Task: estimate the ML-r2SCAN result for In2CoSe4 [Fd-3m].
Answer: predicted band gap volume deformation potential 1.3 eV